According to an ML model of the study of adsorption in HSE06+D4 (starting from r2SCAN's structures), a FePd2(001) slab (C2/m) has an adsorption energy ΔE_H calculated with HSE06+D4 of -0.46 eV.
At the ML-RPBE level, an AcAgSb2(001) slab (P4/nmm) shows an adsorption energy of atomic hydrogen at the GGA-RPBE level of 0.07 eV.
At the ML-RPBE level, a RhPt2(0001) slab (P-3m1) shows an adsorption energy of CH3 calculated with the RPBE functional of 1.04 eV.
At the ML-RPBE level, a Pt2NiMg(112) slab (I4/mmm) shows an adsorption energy of atomic oxygen at the GGA-RPBE level of 0.34 eV.
According to ML-RPBE, a ZrNb3C3(010) slab (Cmm2) has an adsorption energy of CO calculated with the RPBE functional of -2.66 eV.
At the ML model of the study of adsorption in HSE06+D4 (starting from r2SCAN's structures) level, a NdSi2B3C9(10-3) slab (P2/m) shows an adsorption energy ΔE_O calculated with HSE06+D4 of -0.87 eV.
At the ML-DFT (r2SCAN) level, the (110) surface of BaAu2Ga6 (P4/mmm) shows a H2O adsorption energy (r2SCAN) of -0.60 eV.
According to an ML model of the study of adsorption in HSE06+D4 (starting from r2SCAN+rVV10's structures), a Sc2AuGe(100) slab (P21/m) has a ΔE_ads(CO) at the HSE06-D4 level of -1.57 eV.